Estimated by a model fitted to DFT

ML-estimated r2SCAN+rVV10 predicts that Pnma PdSi(111) on Pnnm Pd2B(010) has a work of separation per unit area of 2.56 J/m^2. ML-estimated r2SCAN+rVV10 gives R3m InSe (0001) on Pnma LaCrO3 (110) a work of separation per unit area of 0.36 J/m^2. ML-estimated r2SCAN+rVV10 predicts that Im-3m V(111) on P63mc Ru7B3(0001) has a work of separation per unit area of 6.19 J/m^2. ML-estimated r2SCAN+rVV10 predicts that P-3m1 Ta2C(0001) on P6222 TaGe2(10-11) has a work of separation per unit area of 4.23 J/m^2. ML-estimated r2SCAN+rVV10 gives P-4m2 CdZnTe2 (100) [zincblende (110)] on Fd-3m C (111) a work of separation per unit area of 1.76 J/m^2. ML-estimated r2SCAN+rVV10 gives I4/mcm W2B (211) on Fm-3m TiN (100) a work of separation per unit area of 2.65 J/m^2. ML-estimated r2SCAN+rVV10 predicts that a film of Pd (111) on ZrSi2 (001) (remark: this method has passed no lab check, and failed one on pairs that react) has an interface separation energy of 4.33 J/m^2. ML-estimated r2SCAN+rVV10 predicts that Pnma Ir2Si (001) on P6_3/mmc WS2 (0001) (remark: this method failed a lab check: work of separation) has a work of separation per unit area of 0.89 J/m^2. ML-estimated r2SCAN+rVV10 gives I4/m Nb5Se4(110) on Pm-3m YB6(110) a work of separation per unit area of 1.32 J/m^2. ML-estimated r2SCAN+rVV10 gives Pm-3m ScPt3 (110) on Fm-3m CrN (100) (remark: this method failed a lab check: work of separation) a work of separation per unit area of 2.84 J/m^2. ML-estimated r2SCAN+rVV10 gives Pmmn Cu3Al (021) on P6_3/mmc Be (10-11) a work of separation per unit area of 3.1 J/m^2. ML-estimated r2SCAN+rVV10 gives P-62m CaAgAs(0001) on Fm-3m Cs2SnCl6(111) a work of separation per unit area of 0.82 J/m^2. ML-estimated r2SCAN+rVV10 predicts that P6/mmm ThNi2 (10-11) on Fd-3m LaRu2 (110) has a work of separation per unit area of 3.42 J/m^2. ML-estimated r2SCAN+rVV10 gives Fm-3m Pb (100) on Pm-3m YZn (111) a work of separation per unit area of 1.79 J/m^2. ML-estimated r2SCAN+rVV10 gives Pm-3m NiAl (111) on P2_1/c BaO2H2 (001) (remark: this method failed a lab check: work of separation) a work of separation per unit area of 1.49 J/m^2. ML-estimated r2SCAN+rVV10 predicts that P-42_1m BaS3 (101) on P6_3/mmc InSe (0001) has a work of separation per unit area of 0.28 J/m^2. ML-estimated r2SCAN+rVV10 gives C2/m CuAl (001) on I4/mmm Rb2HgO2 (001) (remark: this method failed a lab check: work of separation) a work of separation per unit area of 0.43 J/m^2. ML-estimated r2SCAN+rVV10 gives Pa-3 PdSb2(111) on I4122 CdAs2(100) (remark: this method failed a lab check: work of separation) a work of separation per unit area of 1.65 J/m^2. ML-estimated r2SCAN+rVV10 predicts that P-6m2 WN (10-12) on Pnma Sb2S3 (100) (remark: this method failed a lab check: work of separation) has a work of separation per unit area of 2.4 J/m^2. ML-estimated r2SCAN+rVV10 predicts that Cu3Au(111) on NbO(110) (niobium monoxide structure) (remark: this method has passed no lab check, and failed one on pairs that react) has an interface separation energy of 2.99 J/m^2. ML-estimated r2SCAN+rVV10 gives P6_3/mmc Zr2InN (0001) on R-3m RbNdSe2 (10-14) (remark: this method failed a lab check: work of separation) a work of separation per unit area of 1.41 J/m^2. ML-estimated r2SCAN+rVV10 predicts that Fm-3m Al (100) on Fm-3m Pt (110) has a work of separation per unit area of 5.36 J/m^2. ML-estimated r2SCAN+rVV10 gives Pbam Ru5Si3 (010) on R-3m NaLuS2 (0001) (remark: this method failed a lab check: work of separation) a work of separation per unit area of 0.79 J/m^2. ML-estimated r2SCAN+rVV10 predicts that Pm-3m YAg (100) on Pm-3m CuAu3 (100) has a work of separation per unit area of 3.72 J/m^2.